Estimated by a model fitted to DFT

[ML-r²SCAN+rVV10] Cu3Al(021) [Pmmn]/ThNi2(10-11) [P6/mmm] junction: ideal work of separation (W_sep) = 2.88 J m-2
[ML-r²SCAN+rVV10] P21/c ZnAs2(100) on P2/c Lu2WO6(001): ideal work of separation (W_sep) = 0.57 J m-2